formula	space group	functional	Poisson ratio
BaSrLa2P4	P2/m	ML-DFT-r2SCAN	0.271
Au2Ca2SbAs	P3m1	ML-DFT-r2SCAN	0.292
Co4ScCaAs4	P4/mmm	ML-DFT-r2SCAN	0.258
SnGa2Y2	P4/mbm	ML-DFT-r2SCAN	0.254
Mo4Co4HfCaP6	P4/mmm	ML-DFT-r2SCAN	0.263
Al12Ga7Ba2	P-6	ML-DFT-r2SCAN	0.310
Hg3CdTe4	Cmcm	ML-r²SCAN+rVV10	0.365
Y2PdNb2O8	C2/m	ML-DFT-r2SCAN	0.349
MnIrAs	P21/c	ML-DFT-r2SCAN	0.334
Ga5Sc4Ca	P4/mmm	ML-DFT-r2SCAN	0.302
Mn3CuGa4	Pmmm	ML-DFT-r2SCAN	0.244
NiRb2As2	Cmcm	ML-r²SCAN+rVV10	0.274
WVB	Cmcm	ML-DFT-r2SCAN	0.241
Cd4TeSeO2	I-42d	ML-DFT-r2SCAN	0.397
Ca2Rh3IrZn4	P-4m2	ML-DFT-r2SCAN	0.379
Nb6Cd2Ni2Mo15	Cm	ML-DFT-r2SCAN	0.322